Surrogate-model predictions

crystal; functional; remark; work of separation [J/m²]
hexagonal nickel arsenide (10-11)/antifluorite dirhodium phosphide (111) stack; ML-estimated r2SCAN+rVV10; -; 2.64
cubic SrPd2(100)/hexagonal LiPd(10-10) stack; ML-estimated r2SCAN+rVV10; -; 2.4
lithium fluoride (001) covered by hafnium(0001); ML-estimated r2SCAN+rVV10; this method failed a lab check: a work of adhesion's change between two substrates; 0.54
tetragonal ditungsten boride (101)/cubic barium sulfide (100) stack; ML-estimated r2SCAN+rVV10; this method failed a lab check: work of separation; 1.5
tetragonal tungsten disilicide (001)/enargite-type copper selenophosphate (010) stack; ML-estimated r2SCAN+rVV10; this method failed a lab check: work of separation; 1.4
tetragonal hafnium dihydride (112)/trigonal lanthanum oxysulfide (01-11) stack; ML-estimated r2SCAN+rVV10; this method failed a lab check: work of separation; 1.25
cubic LaNi2(111)/hexagonal vanadium aluminum carbide (0001) stack; ML-estimated r2SCAN+rVV10; -; 3.09
hexagonal yttrium disilicide (10-10)/cubic rubidium auride (100) stack; ML-estimated r2SCAN+rVV10; this method failed a lab check: work of separation; 1.35
face-centered cubic gold(100)/orthorhombic nickel monosilicide (111) stack; ML-estimated r2SCAN+rVV10; -; 2.77
Pnma Co2Si(001) on P-3m1 SrMg2N2(0001); ML-estimated r2SCAN+rVV10; this method failed a lab check: work of separation; 1.6
body-centered cubic tantalum(111)/rhombohedral ZnPdF6(0001) stack; ML-estimated r2SCAN+rVV10; this method failed a lab check: work of separation; 6.4
MgCu2-type YPt2(111)/tetragonal Hf2Ge(112) stack; ML-estimated r2SCAN+rVV10; -; 4.31
barium fluoride (110) covered by palladium(001); ML-estimated r2SCAN+rVV10; this method failed a lab check: a work of adhesion's change between two substrates; 0.54
rock-salt nickel oxide (100)/cubic ScPdSb(110) stack; ML-estimated r2SCAN+rVV10; -; 1.05
Pnma Pt2Ge3(100) on Pm-3n W(110); ML-estimated r2SCAN+rVV10; -; 4.35
tetragonal Hf5Te4(100)/A15 trichromium silicide (110) stack; ML-estimated r2SCAN+rVV10; -; 2.77
orthorhombic calcium zirconate (100)/orthorhombic V2MoO8(010) stack; ML-estimated r2SCAN+rVV10; -; 1.94
cubic YIr2(111)/orthorhombic gadolinium aluminate (110) stack; ML-estimated r2SCAN+rVV10; this method failed a lab check: work of separation; 2.23
P63/mmc La(0001) on Pnnm Zr2Se(010); ML-estimated r2SCAN+rVV10; -; 2.24
tetragonal iron palladium (001)/rhombohedral indium fluoride (10-14) stack; ML-estimated r2SCAN+rVV10; this method failed a lab check: work of separation; 2.44
cubic LaMg(111)/cubic hafnium oxide (111) stack; ML-estimated r2SCAN+rVV10; this method failed a lab check: work of separation; 1.48
monoclinic tantalum diarsenide (20-1)/tetragonal copper dialuminide (110) stack; ML-estimated r2SCAN+rVV10; -; 1.95
CrSi2-type tantalum digermanide (10-10)/orthorhombic rhodium(III) sulfide (010) stack; ML-estimated r2SCAN+rVV10; this method failed a lab check: work of separation; 2.45
B35 CoSn(0001)/hexagonal vanadium aluminum carbide (0001) stack; ML-estimated r2SCAN+rVV10; -; 5.16